Estimates for ideal, clean interfaces

Q: What does surrogate r2SCAN+rVV10 give for Ti-terminated Ti2AlC(0001) covered by Au(111) (remark: this method has passed no lab check, and failed one on pairs that react)?
A: The ideal work of separation (W_sep) is 4.3 J m-2.